Estimates for ideal, clean interfaces

| Crystal | Theory | Remark | Interfacial work of separation [J/m^2] |
|---|---|---|---|
| CoGa(110)/WS2(0001) junction | estimated r²SCAN+rVV10 | this method failed a lab check: work of separation | 0.56 |
| TiH2(101)/Rh(100) junction | estimated r²SCAN+rVV10 | - | 4.35 |